Estimated by a model fitted to DFT

{"formula": "HfSi₂ (010)/Zr₃Si (100) stack", "xc": "ML-r2SCAN+rVV10", "work of separation [J/m²]": 3.4}
{"formula": "RuAl₂ (001)/Mg₃Sb₂ (0001) stack", "xc": "ML-r2SCAN+rVV10", "work of separation [J/m²]": 1.5}